ML-estimated melting point T_m [Ag0.77Ge0.23] = 870 K